Predictions of a model fitted to DFT for known or invented materials:

With ML-r²SCAN+rVV10 with HSE06 band edges, we obtain for rhombohedral PdCoO2(01-12)/tetragonal CaWO4(001) (remark: this method failed a lab check) a Schottky barrier height for electrons of 1.75 eV.